Surrogate-model predictions

Formula  Space group  System  Theory  Remark  Result
β-Ga2O3  -  Mn_Ga-S_O complex  ML-predicted HSE06  -  energy lowering upon pairing, Mn_Ga(+1) + S_O(+4) → Mn_Ga–S_O(+5) -0.57 eV
monoclinic HfO2  -  substitutional N on the O site in the first coordination shell of a single P atom replacing O  ML-estimated HSE06  -  binding energy associated with N_O(-1) + P_O(-1) → N_O–P_O(-2) -0.17 eV
4H-SiC  -  extra, interstitial nitrogen atom beside sulfur in place of one silicon atom  surrogate HSE06  shallow levels aren't counted  distance of the 0/-1 level below the conduction band 0.43 eV
quartz-type GeO2  -  nearest-neighbour configuration of Cl occupying one O site and an extra Co atom between lattice sites  ML-HSE06  -  binding energy, neutral complex from neutral partners 1.81 eV
monoclinic ZrO2  -  Zr vacancy beside a vacant O site  ML-estimated HSE06  shallow levels aren't counted  energy of the -2/-3 transition below the conduction band bottom 0.24 eV
wurtzite GaN  P63mc  Ge on Ga's site next to Mn on Ga's site  ML-predicted HSE06  -  binding energy (positive if they attract) (Fermi level at mid-gap) 0.52 eV
h-BN  -  Mo atom occupying a B site next to P replacing a N atom  ML-HSE06  -  equilibrium binding energy at the conduction band's bottom 1.94 eV
zinc-blende GaAs  -  extra F atom between lattice sites and one P atom in place of a host Ga atom side by side  surrogate HSE06  -  binding energy associated with P_Ga(+2) + F_i(-1) → P_Ga–F_i(+1) 0.87 eV
diamond cubic silicon  -  interstitial vanadium adjacent to a substitutional Ga dopant  ML-DFT-HSE06  -  binding energy (positive if they attract) (between neutral defects) 1.64 eV
α-Al2O3  -  Hf_Al-S_O pair  ML-HSE06  -  binding energy of the -2 complex 0.8 eV
In2O3  Ia-3  Lu_In + V_In complex in the -3 charge state, bixbyite  ML-r2SCAN  -  migration barrier 2.53 eV
MgO  Fm-3m  Be on Mg's site next to P on O's site  ML-HSE06  shallow levels aren't counted  position of the +5/+3 level above the VBM 0.62 eV